Values estimated by a neural network for materials that may not exist (not simulated directly):

film of silver(001) on calcite-type calcium carbonate (10−14) by ML-r2SCAN+rVV10 with HSE06 band edges => electron barrier 3.50 eV
tetragonal InLi3P2 [I-42d, tetragonal], V(Li), at the chemical potential limit most favorable to the defect by ML-r2SCAN with HSE06 band edges (remark: further charges may be stable) => formation energy with Fermi level in mid gap 0.32 eV
orthorhombic AlPd2(010) [Immm, orthorhombic] by ML-r2SCAN => work function 4.61 eV
B2K6Br8O4 [P-1] by ML-r2SCAN+rVV10 => electron effective mass 1.32 m_e
monoclinic As2CoO6Ti [C2/c, monoclinic] by ML-HSE06 => predicted band gap 3.43 eV
Mn3CoAs3 [Pnma], (110) surface by ML-r2SCAN => surface energy 0.85 J/m2
amorphous SiCaON (32.9 at.% Si, 6.3 at.% Ca, 38.3 at.% O and 22.5 at.% N) by ML-r2SCAN+rVV10 (remark: a learned potential made the glass) => density 2.71 g/cm³
Pb(001) on VC(110) (rock salt structure) by ML-r2SCAN+rVV10 (remark: this method failed a lab check) => work of separation 1.91 J/m²
trigonal Ca7Mg2 [P-31m, trigonal] by ML-r2SCAN => bulk modulus 19.8 GPa
hexagonal B2Ir3Sr [P6/mmm, hexagonal] by ML-r2SCAN => predicted band gap 0.00 eV
monoclinic As2BiRb5Si [P2_1/m, monoclinic], temperature: 300 by ML-r2SCAN => mean lattice thermal conductivity with one isotope of each element at 300 K by the Boltzmann equation in r2SCAN 0.304 W/(m K)
orthorhombic Fe20Ga3Ge6Si2Zn9 [Cmcm, orthorhombic] by ML-r2SCAN, quasi-harmonic to first order => mean linear thermal expansion at 300 K by r2SCAN 13.8 10⁻⁶/K
glassy Al44.1O35.2N20.7 by ML-r2SCAN+rVV10 (remark: a learned potential made the glass) => formation energy -2.47 eV/atom
tetragonal yttrium vanadate (YVO4) [I4_1/a, tetragonal], (112) face, from the bulk band edges by ML-HSE06 => ionization potential 8.40 eV
rhombohedral LiN4YZr2 [R-3m, rhombohedral] by ML-r2SCAN+rVV10 => shear modulus 90 GPa
bilayer CdGaCl4 by ML-r2SCAN+rVV10 (remark: this method failed a lab check) => work of separation 0.181 J/m²
YAsO3 [P21/m], (001) surface by ML-r2SCAN => ionization potential 5.85 eV
monoclinic S3SbY [P2_1/m, monoclinic] by ML-r2SCAN+rVV10 => shear modulus 21.0 GPa
triclinic MgMo2O10P2 [P1, triclinic] by ML-r2SCAN+U => electron effective mass 1.49 m_e
tetragonal AlFeRh2(112) [I4/mmm, tetragonal] by ML-r2SCAN => adsorption energy of O by r2SCAN -0.29 eV
a-HfO2 with a crystalline Pt3Mo overlayer, with 7 O/nm² at the interface by ML-r2SCAN (remark: a learned potential made the glass) => unrelaxed work of separation 2.69 J/m²
hexagonal moly disilicide (MoSi2) [P6_222, hexagonal], P(Si) by ML-r2SCAN with HSE06 band edges (remark: further charges may be stable) => transition level above valence band (0/-1) 0.45 eV
TiNbGeC [P-6m2] by ML-r2SCAN => predicted band gap 0.00 eV
C2H7N7 [Pnma] by ML-r2SCAN+rVV10 => hole mass 7.9 m_e
orthorhombic AsGeTe(011) [Immm, orthorhombic] by an ML model of the study of adsorption in HSE06 (starting from r2SCAN's structures) => adsorption energy of OH by HSE06 0.55 eV
tetragonal Ca15Cu6In10Zn5 [I4, tetragonal] by ML-r2SCAN => formation energy -0.37 eV/atom
glassy strontium-phosphorus-tellurium (26 at.% Sr, 4 at.% P and 70 at.% Te) by ML-r2SCAN+rVV10 (remark: a learned potential made the glass) => density 5.19 g/cm³
triclinic Cl3F2H5O5Pb5 [P-1, triclinic] by ML-r2SCAN => hole mass 3.4 m_e
junction between InGaP (93.75% In) and In0.5Al0.5As0.5Sb0.5 grown on InP0.125Sb0.875(001) by ML-HSE06 + spin-orbit coupling (remark: this method failed a lab check) => electron barrier from the first layer into the second 0.51 eV
junction between gallium arsenide and Si0.25Ge0.6875Sn0.0625 grown on Ge(110) by ML-HSE06 + spin-orbit coupling (remark: this method failed a lab check) => hole barrier from the first layer into the second -0.49 eV
monolayer PdSe2 on W(111) by ML-r2SCAN+rVV10 => unrelaxed work of separation 5.61 J/m²
monoclinic Hf2LiN3 [C2/m, monoclinic] by ML-r2SCAN => mean lattice thermal conductivity with one isotope of each element at 300 K by the Boltzmann equation in r2SCAN 7.1 W/(m K)